Task: estimate the ML-r2SCAN result for ZrScNb11NiPt (space group No. 65).
Answer: reflectance (550 nm) 64 %

Q: What does ML-r2SCAN give for LuZnSn (space group No. 186)?
A: The reflectance (550 nm) is 55 %.

Q: What does ML-r2SCAN give for Sc2PtAl (space group Pmma)?
A: The reflectance (550 nm) is 52 %.

Q: What does ML-r2SCAN give for Ti6Cr2CdSe7 (space group I-4)?
A: The reflectance (550 nm) is 38 %.

Q: What does ML-r2SCAN give for Sc6Rh2Au (space group No. 71)?
A: The reflectance (550 nm) is 53 %.

Task: estimate the ML-r2SCAN result for Y3Sc2Cu5P10 (space group No. 166).
Answer: reflectance (550 nm) 44 %

Task: estimate the ML-r2SCAN result for Ta5Ga (space group No. 12).
Answer: reflectance (550 nm) 57 %

Task: estimate the ML-r2SCAN result for Ca2Ni2Zn3 (space group No. 12).
Answer: reflectance (550 nm) 55 %

Task: estimate the ML-r2SCAN result for Zr2CoMo6 (space group No. 164).
Answer: reflectance (550 nm) 62 %

Task: estimate the ML-r2SCAN result for Hf2Ir2Ru (space group I4/mmm).
Answer: reflectance (550 nm) 50 %

Q: What does ML-r2SCAN give for WRu7 (space group No. 187)?
A: The reflectance (550 nm) is 68 %.

Task: estimate the ML-r2SCAN result for TiRhIrIn (space group No. 119).
Answer: reflectance (550 nm) 53 %

Q: What does ML-r2SCAN+rVV10 give for Y4Bi8Te5As2P (space group No. 1)?
A: The reflectance (550 nm) is 50 %.

Q: What does ML-r2SCAN give for Zr2AgZn (space group No. 99)?
A: The reflectance (550 nm) is 59 %.

Q: What does ML-r2SCAN give for La2TiNbCu2 (space group No. 6)?
A: The reflectance (550 nm) is 61 %.

Task: estimate the ML-r2SCAN result for La4Al8Pt4Au (space group No. 229).
Answer: reflectance (550 nm) 53 %

Task: estimate the ML-r2SCAN result for Y3AgC2 (space group No. 194).
Answer: reflectance (550 nm) 55 %

Q: What does ML-r2SCAN give for TaMn2Si (space group No. 131)?
A: The reflectance (550 nm) is 55 %.

Q: What does ML-r2SCAN give for NiCuMg2 (space group No. 63)?
A: The reflectance (550 nm) is 59 %.

Q: What does ML-r2SCAN give for Gd6Al4Fe3Ni (space group No. 66)?
A: The reflectance (550 nm) is 52 %.

Q: What does ML-r2SCAN give for Y2Au3CuGe4 (space group No. 115)?
A: The reflectance (550 nm) is 55 %.

Task: estimate the ML-r2SCAN result for Sr3Ni6Sb4As2 (space group No. 71).
Answer: reflectance (550 nm) 45 %

Q: What does ML-r2SCAN give for CuPtZn2 (space group No. 11)?
A: The reflectance (550 nm) is 64 %.

Task: estimate the ML-r2SCAN result for ScMgAlSi3 (space group No. 11).
Answer: reflectance (550 nm) 56 %